Fe2SnBiSeS2 (P1, #1) by ML-r2SCAN+rVV10 -> predicted E_gap 0.00 eV
Cr on top of 4H-SiC(000-1) by ML-r2SCAN with HSE06 band edges (remark: this method failed a lab check) -> n-type Schottky barrier 1.21 eV
SrSnO3/BaGeO3 on SrHfO3(001) by an ML model of a dielectric-dependent hybrid+SOC (remark: this method failed a lab check) -> Ev(SrSnO3) - Ev(BaGeO3) -0.80 eV
monolayer ZrS3 on AuIn2(111) by ML-r2SCAN+rVV10 -> work per unit area to rigidly separate the interface 0.45 J/m^2